Estimates, from a fitted model

For each compound: ML-estimated highest phonon frequency [cm-1]; ML-estimated thermal expansion coefficient α [10⁻⁶ K⁻¹]
rubidium holmium scandium sulfide RbHo2ScS5 | 366, 12
KBrCl2 | 320, 47
LaGdTeO6 | 715, 7.2
magnesium cadmium tungsten oxide MgCd2WO6 | 800, 10
O9Te3Tl2 | 749, 12
LiVOF4 | 991, 26
CsB8 | 1157, 9
Pb2Ca0.4Sr0.6TeO6 (P21/c) | 722, 12